ML-r2SCAN predicts that triclinic Ti6Ni5Mg [P-1] has a spin polarization of the density of states at the Fermi level of 15 %.
ML-r2SCAN gives triclinic Ag2Mo2O7 a largest phonon DOS gap of 89 cm⁻¹.
ML-r2SCAN gives orthorhombic RbB3O5 [P212121] a highest e31,f under substrate clamping of 0.241 C m⁻².
ML-r2SCAN gives trigonal La3Au2Pd2 [P-3m1] a D(EF) of 0.61 per eV per atom.
ML-r2SCAN+rVV10 gives monoclinic AgTaTiS4 [P2] an abs. cross section per particle volume (small sphere in water, 700–1350 nm) of 6.71 μm²/μm³.
ML-r2SCAN gives orthorhombic MnTh2N3 [Immm] an Im ε_inter at ħω = 3 eV of 7.68.
ML-r2SCAN predicts that tetragonal SrCaGe2P4 [I-4] has an ωLO,max of 398 cm⁻¹.
ML-r2SCAN+rVV10 gives WS2(0001) [P63/mmc] deposited on Cu2CdGeTe4(110) [I-42m] an interface dipole Δ of -0.25 eV.
ML-r2SCAN+rVV10 gives glassy GeSbSeS (atomic ratio Ge:Sb:Se:S = 24:9:10:57) (remark: a learned potential made the glass) an average bond length of 2.304 angstrom.
ML-r2SCAN+rVV10 shifted to the HSE06 gap gives Cs3RbIn8Ag4Br32 [P-3m1] a η_max of an ideal 0.5 μm thick solar cell (direct transitions only) of 6.8 %.
ML-r2SCAN gives Rb3MnH5 [I4/mcm] an electron effective mass me* along the c direction of 2.70 mₑ.
ML-r2SCAN gives YYbSe3 [Cmcm] an estimated band gap including spin-orbit coupling of 0.00 eV.